orthorhombic Ca11CdO12 in Cmmm by ML-DFT (r2SCAN) -> modulus of rigidity 78 GPa
tetragonal Ca2Hf3N6Sr in I4 by ML-DFT (r2SCAN) -> optical dielectric constant 7.83